We used a machine-learned model to estimate what the named method would give for every value below; these are not calculations or measurements. Some random noise has been added.

Surrogate DFT (r2SCAN) | interstitial Zn at the interface that Si(001) forms with IrSn (relaxed from COD 1522618) (remark: an idealized interface) | bulk-to-interface segregation energy | about -2.0 eV
With surrogate DFT (r2SCAN), the segregation energy per atom (most stable interface position minus a position inside the semiconductor) for a substitutional S atom at the buried interface of a-Al0.9Mg0.1O1.45-covered SiGe(001) (remark: an idealized interface; a learned potential made the glass) is -1.45 eV.
[surrogate DFT (r2SCAN)] The interface segregation energy for an extra Pd atom between lattice sites at the Zr2Cu/Si(111) interface (remark: an idealized interface) is -1.52 eV.
Result for a single S atom replacing Si at an interface site in the PtGa2/Si(111) stack (remark: an idealized interface), surrogate DFT (r2SCAN) level, bulk-to-interface transfer energy (dopant energy at the best interface site minus that in the semiconductor): -2.03 eV.
